Estimates, from a fitted model

# ML-estimated bandgap [eV]; ML-estimated incompressibility [GPa]; ML-estimated volume per atom [Å³]
La6Rb4CCl4O11: 5.10 57 20.6
Ca2CdTeS6: 2.21 44.4 23.6
AgVS3: 0.61 67 17.62
In6MgS10: 2.21 71 22.4
Sc2GeI2: 0.55 31.1 28.7
Pt0.1Pd0.9Pb0.94O2: 1.14 77 14.89
Ge3N5Y: 3.18 153 12.72
Al2Li2GeS6: 3.83 33.9 20.9
Fe3ErSr2O6: 1.36 110 13.38
Sn0.8Ge0.2O2: 3.82 215 11.31
Na2CdSn2S6: 2.61 23.7 25.9
MgCu2SiO0.08S3.92: 3.23 88 18.73
Cu3In2Li5P3S16: 2.48 42.0 20.2
Hf0.14Ti0.86Se2 (P-3m1): 0.08 39.2 22.1
Cs0.8Rb0.2YbSe2: 2.05 38.5 31.0
Eu0.97Ba0.03O: 1.12 108 17.22